Values estimated by a neural network for possibly hypothetical materials:

ML-DFT (r2SCAN) run on lanthanum rhodium iridium boride La2Rh3Ir2B4 (Fmmm) finished: best-axis ρλ = 18.2 ×10⁻¹⁶ Ω m²